Neural-network predictions for materials that may not exist (not calculations):

triclinic C<sub>14</sub>H<sub>11</sub>Cl<sub>3</sub>N<sub>4</sub>S<sub>2</sub> in P-1, triclinic | ML-r²SCAN+rVV10 | mean electron mass: 6.7 electron masses
orthorhombic CsCu<sub>2</sub>H<sub>3</sub> in Cmcm, orthorhombic | ML-r2SCAN meta-GGA | mean electron mass: 0.55 electron masses
orthorhombic Ba<sub>5</sub>In<sub>2</sub>P<sub>6</sub> in Pbam, orthorhombic | ML-r²SCAN+rVV10 | mean electron mass: 0.42 electron masses
monoclinic Rb<sub>2</sub>KGaI<sub>4</sub> in P2/m, monoclinic | ML-r²SCAN+rVV10 | mean electron mass: 0.61 electron masses
tetragonal BaEuBr<sub>2</sub>F<sub>2</sub> in P4mm, tetragonal | ML-r²SCAN+rVV10 | mean electron mass: 0.57 electron masses
monoclinic Dy(F<sub>2</sub>PO<sub>2</sub>)<sub>3</sub> in C2/m, monoclinic | ML-r²SCAN+rVV10 | mean electron mass: 0.66 electron masses
monoclinic ZnH<sub>18</sub>C<sub>16</sub>SN<sub>14</sub>O<sub>8</sub> in C2/c, monoclinic | ML-r²SCAN+rVV10 | mean electron mass: 10.4 electron masses
tetragonal MgGaTiO<sub>4</sub> in P4<sub>1</sub>22, tetragonal | ML-r²SCAN+U | mean electron mass: 4.1 electron masses